Estimated by a model fitted to DFT

estimated r2SCAN+rVV10 gives bismuth(0001) (R-3m) deposited on ZrW2(100) (Fd-3m) a work of interfacial separation of 2.58 J m-2.

estimated r2SCAN+rVV10 predicts that silver(100) (Fm-3m) deposited on ruthenium diarsenide (101) (Pnnm) (remark: this method failed a lab check: work of separation) has a work of interfacial separation of 1.87 J m-2.

estimated r2SCAN+rVV10 gives lead(001) in contact with potassium chloride (110) (rock salt type) (remark: this method failed a lab check: a work of adhesion's change between two substrates) a work of separation (WoS) of 0.28 J m-2.

estimated r2SCAN+rVV10 predicts that titanium aluminide (110) (P4/mmm) deposited on SrHg(100) (Pm-3m) has a work of interfacial separation of 2.11 J m-2.

estimated r2SCAN+rVV10 gives Fm-3m LiBr(100) on Pnnm FeP2(101) a work of interfacial separation of 0.41 J m-2.

estimated r2SCAN+rVV10 predicts that lanthanum monotelluride (100) (Fm-3m) deposited on sodium antimonide (0001) (P63/mmc) (remark: this method failed a lab check: work of separation) has a work of interfacial separation of 0.45 J m-2.

estimated r2SCAN+rVV10 predicts that Pt2Ge(10-10) (P-62m) deposited on aluminum arsenide (110) (F-43m) (remark: this method failed a lab check: work of separation) has a work of interfacial separation of 2.01 J m-2.

estimated r2SCAN+rVV10 predicts that tin(100) in contact with Ti-terminated Ti2SC(0001) (211 MAX type) (remark: this method has passed no lab check, and failed one on pairs that react) has a work of separation (WoS) of 3.47 J m-2.

estimated r2SCAN+rVV10 gives mercuric fluoride (110) (Fm-3m) deposited on potassium hexachloroplatinate (110) (Fm-3m) a work of interfacial separation of 0.23 J m-2.

estimated r2SCAN+rVV10 gives CoSn(20-21) (P6/mmm) deposited on zinc germanium nitride (100) (Pna21) (remark: this method failed a lab check: work of separation) a work of interfacial separation of 1.88 J m-2.

estimated r2SCAN+rVV10 predicts that P63/mmc Zr(0001) on Fm-3m Cu(110) has a work of interfacial separation of 3.57 J m-2.

estimated r2SCAN+rVV10 gives platinum manganese (110) (P4/mmm) deposited on Ta2AlC(0001) (P63/mmc) a work of interfacial separation of 4.71 J m-2.

estimated r2SCAN+rVV10 gives YCu5(0001) (P6/mmm) deposited on platinum diselenide (0001) (P-3m1) a work of interfacial separation of 1.56 J m-2.

estimated r2SCAN+rVV10 gives Fm-3m Au(111) on Pm-3m SrTiO3(100) (remark: this method failed a lab check: work of separation) a work of interfacial separation of 0.88 J m-2.

estimated r2SCAN+rVV10 gives sodium(110) (Im-3m) deposited on hafnium trisulfide (001) (P21/m) (remark: this method failed a lab check: work of separation) a work of interfacial separation of 1.24 J m-2.

estimated r2SCAN+rVV10 gives P-6m2 ZrTe(10-10) on R-3m LaSb5O12(10-14) (remark: this method failed a lab check: work of separation) a work of interfacial separation of 0.29 J m-2.